{"compound": "junction between PbSnO3 and BaHf0.75Sn0.25O3 on AgNbO3(001)", "method": "an ML model of a dielectric-dependent hybrid + SOC", "remark": "this method failed a lab check", "CBM of BaHf0.75Sn0.25O3 relative to PbSnO3 [eV]": 2.3}
{"compound": "SrHf0.75Ge0.25O3/Ca0.5Pb0.5ZrO3 on Sr0.5Pb0.5TiO3(001)", "method": "an ML model of a dielectric-dependent hybrid + SOC", "remark": "this method failed a lab check", "CBM of Ca0.5Pb0.5ZrO3 relative to SrHf0.75Ge0.25O3 [eV]": -0.8}
{"compound": "junction between SrHf0.25Ti0.75O3 and SrHfO3 on K0.5Na0.5TaO3(001)", "method": "an ML model of a dielectric-dependent hybrid + SOC", "remark": "this method failed a lab check", "CBM of SrHfO3 relative to SrHf0.25Ti0.75O3 [eV]": 2.2}
{"compound": "junction between KTa0.25Nb0.75O3 and YGa0.25Lu0.75O3 on KTaO3(001)", "method": "an ML model of a dielectric-dependent hybrid + SOC", "remark": "this method failed a lab check", "CBM of YGa0.25Lu0.75O3 relative to KTa0.25Nb0.75O3 [eV]": 3.2}
{"compound": "junction between β-(Co0.25Ga0.75)2O3 and β-Al0.75In0.25GaO3 on β-AlGaO3(001)", "method": "an ML model of a dielectric-dependent hybrid + SOC", "remark": "this method failed a lab check", "CBM of β-Al0.75In0.25GaO3 relative to β-Co0.5Ga1.5O3 [eV]": 0.4}
{"compound": "junction between LaScO3 and K0.5Na0.5NbO3 on LaScO3(001)", "method": "an ML model of a dielectric-dependent hybrid + SOC", "remark": "this method failed a lab check", "CBM of K0.5Na0.5NbO3 relative to LaScO3 [eV]": -3.1}
{"compound": "junction between SrZr0.25Ti0.75O3 and NaSbO3 on SrTiO3(001)", "method": "an ML model of a dielectric-dependent hybrid + SOC", "remark": "this method failed a lab check", "CBM of NaSbO3 relative to SrZr0.25Ti0.75O3 [eV]": -1.3}
{"compound": "La0.5Y0.5LuO3/BaZr0.75Sn0.25O3 on YInO3(001)", "method": "an ML model of a dielectric-dependent hybrid + SOC", "remark": "this method failed a lab check", "CBM of BaZr0.75Sn0.25O3 relative to La0.5Y0.5LuO3 [eV]": -1.7}
{"compound": "junction between β-Al1.25In0.25Ga0.5O3 and β-(Al0.25Ga0.75)2O3 on β-In0.25Ga1.75O3(010)", "method": "an ML model of a dielectric-dependent hybrid + SOC", "remark": "this method failed a lab check", "CBM of β-Al0.5Ga1.5O3 relative to β-Al1.25In0.25Ga0.5O3 [eV]": -0.3}
{"compound": "junction between K0.5Na0.5TaO3 and PbSn0.5Ti0.5O3 on SrTiO3(001)", "method": "an ML model of a dielectric-dependent hybrid + SOC", "remark": "this method failed a lab check", "CBM of PbSn0.5Ti0.5O3 relative to K0.5Na0.5TaO3 [eV]": 0.2}
{"compound": "junction between β-Ga2O3 and β-(In0.25Ga0.75)2O3 on β-Al0.75Ga1.25O3(010)", "method": "an ML model of a dielectric-dependent hybrid + SOC", "remark": "this method failed a lab check", "CBM of β-In0.5Ga1.5O3 relative to β-Ga2O3 [eV]": -0.6}
{"compound": "junction between β-Al0.5In0.25Ga1.25O3 and β-(Al0.75In0.25)2O3 on β-Ga2O3(001)", "method": "an ML model of a dielectric-dependent hybrid + SOC", "remark": "this method failed a lab check", "CBM of β-Al1.5In0.5O3 relative to β-Al0.5In0.25Ga1.25O3 [eV]": 0.6}
{"compound": "Sr0.5Pb0.5Zr0.75Sn0.25O3/KTa0.25Nb0.75O3 on Sr0.5Pb0.5SnO3(001)", "method": "an ML model of a dielectric-dependent hybrid + SOC", "remark": "this method failed a lab check", "CBM of KTa0.25Nb0.75O3 relative to Sr0.5Pb0.5Zr0.75Sn0.25O3 [eV]": -2.1}
{"compound": "β-AlGaO3/β-AlIn0.25Ga0.75O3 on β-Al1.25Ga0.75O3(010)", "method": "an ML model of a dielectric-dependent hybrid + SOC", "remark": "this method failed a lab check", "CBM of β-AlIn0.25Ga0.75O3 relative to β-AlGaO3 [eV]": -0.6}
{"compound": "junction between β-Al0.5In0.25Ga1.25O3 and β-AlIn0.25Ga0.75O3 on β-Al0.75Ga1.25O3(010)", "method": "an ML model of a dielectric-dependent hybrid + SOC", "remark": "this method failed a lab check", "CBM of β-AlIn0.25Ga0.75O3 relative to β-Al0.5In0.25Ga1.25O3 [eV]": 0.4}
{"compound": "junction between β-(In0.25Ga0.75)2O3 and β-Al1.25In0.25Ga0.5O3 on β-Al1.5Ga0.5O3(001)", "method": "an ML model of a dielectric-dependent hybrid + SOC", "remark": "this method failed a lab check", "CBM of β-Al1.25In0.25Ga0.5O3 relative to β-In0.5Ga1.5O3 [eV]": 1.1}
{"compound": "junction between YScO3 and Ba0.5Sr0.5HfO3 on Ca0.5Pb0.5Sn0.5Ti0.5O3(001)", "method": "an ML model of a dielectric-dependent hybrid + SOC", "remark": "this method failed a lab check", "CBM of Ba0.5Sr0.5HfO3 relative to YScO3 [eV]": -1.3}
{"compound": "junction between YGaO3 and SrSnO3 on K0.5Ag0.5NbO3(001)", "method": "an ML model of a dielectric-dependent hybrid + SOC", "remark": "this method failed a lab check", "CBM of SrSnO3 relative to YGaO3 [eV]": -1.8}
{"compound": "junction between LaAl0.75Sc0.25O3 and KTaO3 on LaAl0.75Sc0.25O3(001)", "method": "an ML model of a dielectric-dependent hybrid + SOC", "remark": "this method failed a lab check", "CBM of KTaO3 relative to LaAl0.75Sc0.25O3 [eV]": -2.3}
{"compound": "LaGa0.75Sc0.25O3/K0.5Ag0.5SbO3 on LaLuO3(001)", "method": "an ML model of a dielectric-dependent hybrid + SOC", "remark": "this method failed a lab check", "CBM of K0.5Ag0.5SbO3 relative to LaGa0.75Sc0.25O3 [eV]": -4.0}
{"compound": "CaZr0.75Ti0.25O3/LaAl0.75In0.25O3 on SrTiO3(001)", "method": "an ML model of a dielectric-dependent hybrid + SOC", "remark": "this method failed a lab check", "CBM of LaAl0.75In0.25O3 relative to CaZr0.75Ti0.25O3 [eV]": 1.4}
{"compound": "β-In0.25Ga1.75O3/β-Al0.25In0.5Ga1.25O3 on β-Al0.25Ga1.75O3(−201)", "method": "an ML model of a dielectric-dependent hybrid + SOC", "remark": "this method failed a lab check", "CBM of β-Al0.25In0.5Ga1.25O3 relative to β-In0.25Ga1.75O3 [eV]": 0.0}
{"compound": "junction between β-(Al0.375Ga0.625)2O3 and β-Al1.25In0.5Ga0.25O3 on β-Ga2O3(−201)", "method": "an ML model of a dielectric-dependent hybrid + SOC", "remark": "this method failed a lab check", "CBM of β-Al1.25In0.5Ga0.25O3 relative to β-Al0.75Ga1.25O3 [eV]": 0.1}
{"compound": "junction between La0.5Y0.5Sc0.25In0.75O3 and Ba0.5Ca0.5ZrO3 on PrScO3(001)", "method": "an ML model of a dielectric-dependent hybrid + SOC", "remark": "this method failed a lab check", "CBM of Ba0.5Ca0.5ZrO3 relative to La0.5Y0.5Sc0.25In0.75O3 [eV]": -0.5}